{"formula": "(V,Zr)O_x-inserted amorphous SiO2/HfO2 (inserted cations: 50% V, 50% Zr)", "xc": "ML-r²SCAN", "remark": "a learned potential made the glass; this method failed a lab check; the HfO2 is largely crystalline", "shift in threshold voltage [V]": -0.164}